Surrogate-model predictions for known or invented materials (not simulated directly):

Calculations on Mo$_{2}$RbO$_{3}$ [C2/c, #15] with ML-r2SCAN+U yield a maximum magnetic moment on an individual atom of 1.5 μB.
With ML-r2SCAN+rVV10, we obtain for HgNi$_{4}$S$_{5}$ [I$\bar{4}$, #82] a maximum magnetic moment on an individual atom of 1.2 μB.
With ML-r2SCAN, we obtain for Ca$_{3}$V$_{4}$Ir$_{3}$ [P2$_{1}$/m, #11] a maximum magnetic moment on an individual atom of 1.0 μB.
Calculations on Zn$_{4}$MnO$_{5}$ [P3m1, #156] with ML-r2SCAN+U yield a maximum magnetic moment on an individual atom of 4 μB.
Calculations on Y$_{2}$CrFeCo$_{2}$Si$_{4}$ [P$\bar{4}$m2, #115] with ML-r2SCAN yield a maximum magnetic moment on an individual atom of 2.4 μB.
With ML-r2SCAN+U, we obtain for KV2Fe2O8 [Pbca] a maximum magnetic moment on an individual atom of 4 μB.
With ML-r2SCAN, we obtain for CrGeO$_{4}$ [Cmmm, #65] a maximum magnetic moment on an individual atom of 1.8 μB.
Calculations on SrCe2O4 [Cmcm] with ML-r2SCAN yield a maximum magnetic moment on an individual atom of 0.8 μB.
Calculations on Mn4GeBi [P4/nmm] with ML-r2SCAN yield a maximum magnetic moment on an individual atom of 4 μB.
With ML-r2SCAN, we obtain for NiZr$_{2}$O$_{5}$ [P2$_{1}$, #4] a maximum magnetic moment on an individual atom of 1.6 μB.
With ML-r2SCAN, we obtain for Gd$_{11}$GaAl$_{20}$O$_{48}$ [F222, #22] a maximum magnetic moment on an individual atom of 7 μB.
With ML-r2SCAN+U, we obtain for CuPdO$_{3}$ [R3c, #161] a maximum magnetic moment on an individual atom of 0.7 μB.
Calculations on Ba$_{3}$V$_{4}$Ag$_{3}$ [R3m, #160] with ML-r2SCAN yield a maximum magnetic moment on an individual atom of 2.1 μB.
With ML-r2SCAN, we obtain for Mg$_{3}$Ti$_{3}$MnNiAu$_{16}$ [C2/m, #12] a maximum magnetic moment on an individual atom of 4 μB.
Calculations on PrMnRuSi$_{2}$ [C2/m, #12] with ML-r2SCAN (remark: 4f moments left out) yield a maximum magnetic moment on an individual atom of 3.3 μB.
With ML-r2SCAN+U, we obtain for CsBeMg$_{3}$V$_{3}$O$_{12}$ [C2/c, #15] a maximum magnetic moment on an individual atom of 0.9 μB.